Machine-learning estimates for real and hypothetical materials (not calculations)

1. amorphous Si62Ta28Mg10 oxide: an ML model of a learned potential mass density ρ_m 3.73 g cm⁻³
2. monoclinic Co3V2O8 [No. 10], Co–V antisite pair, charge: 0: ML-r²SCAN formation energy of a close antisite pair 2.32 eV
3. monoclinic C6H15N3O7 [No. 15]: ML-r²SCAN, quasi-harmonic to first order direction-averaged linear expansion coefficient α_L(300 K) computed with the r2SCAN functional 20.4 ppm/K
4. BiOCl monolayer on a Ti(0001) electrode: ML-r²SCAN+rVV10 rigid work of separation 5.40 J m-2